ML estimates for real and hypothetical materials (not first-principles results)

ML-r²SCAN and PBEsol+U gives RaSc2Zn3I2O6 [P3121, no. 152] a static dielectric constant κ of 13.1.

ML-r2SCAN meta-GGA predicts that Ni2TiO5 [P-1, no. 2] has a static dielectric constant κ of 18.3.

ML-r²SCAN and r²SCAN+rVV10 gives Cs2Tl2IrO4 [C2/m] a static dielectric constant κ of 12.2.

ML-PBEsol+U gives MnPO4 [C2/m, no. 12] a static dielectric constant κ of 10.0.